# Approximate values from a learned model for real and hypothetical materials

an ML model of a dielectric-dependent hybrid+SOC run on PbZrₓSn₁₋ₓO₃ (x = 0.25)/Ba₀.₅Sr₀.₅Zr₀.₂₅Hf₀.₇₅O₃ heterojunction on SrHfO₃(001) (remark: this method failed a lab check) finished: valence band lineup (PbZr₀.₂₅Sn₀.₇₅O₃ measured from Ba₀.₅Sr₀.₅Zr₀.₂₅Hf₀.₇₅O₃) = 1.0 eV
an ML model of a dielectric-dependent hybrid+SOC run on β-(InₓGa₁₋ₓ)₂O₃ (x = 0.25)/β-Al₁.₂₅In₀.₂₅Ga₀.₅O₃ heterojunction on β-Al₀.₅Ga₁.₅O₃(001) (remark: this method failed a lab check) finished: valence band lineup (β-In₀.₅Ga₁.₅O₃ measured from β-Al₁.₂₅In₀.₂₅Ga₀.₅O₃) = 0.4 eV
ML-r²SCAN+rVV10 run on amorphous Si70Mg30 oxynitride with 22% N (remark: a learned potential made the glass) finished: E_form = -2.5 eV per atom
ML-DFT (r2SCAN) run on ZnPdFeAg₂ [Imm2, #44] finished: modulus of elasticity in shear = 34 GPa
ML-r²SCAN+rVV10 run on P63/mmc Mg(0001) on Fm-3m K2Te(111), fit 2 (remark: this method failed a lab check) finished: separation work = 0.2 J m-2
ML-HSE06+SOC run on CdS₁₋ₓTeₓ (x = 0.625)/CdS₁₋ₓTeₓ (x = 0.75) heterojunction on CdTe(001) (remark: this method failed a lab check) finished: conduction band lineup (CdS₀.₂₅Te₀.₇₅ measured from CdS₀.₃₇₅Te₀.₆₂₅) = 0.1 eV
ML-DFT (r2SCAN) run on NiIr₂Ge [Fmmm, #69], (113) face finished: surface energy = 1.9 J m-2
ML-DFT (r2SCAN) run on Ge₂Se₃ [Cc, #9], (110) face finished: r²SCAN ΔE_ads(C) = 4.3 eV
an ML model of a dielectric-dependent hybrid+SOC run on LaYO₃/PbTiO₃ heterojunction on NaTa₀.₂₅Sb₀.₇₅O₃(001) (remark: this method failed a lab check) finished: valence band lineup (LaYO₃ measured from PbTiO₃) = -1.1 eV
ML-DFT (r2SCAN) run on Au₃Ag₂Sr₈ [Cmmm, #65] finished: plasma frequency = 2.6 eV
ML-DFT (r2SCAN) run on a-Al₂O₃ covered by crystalline Mo₃Ta, with 7 interfacial O atoms per nm² (remark: a learned potential made the glass; this method failed a lab check) finished: metal gate effective work function = 4.8 eV
ML-r²SCAN+rVV10 run on BiAlO₃ [R3c, #161], (112̄0) face finished: surface energy = 1.5 J m-2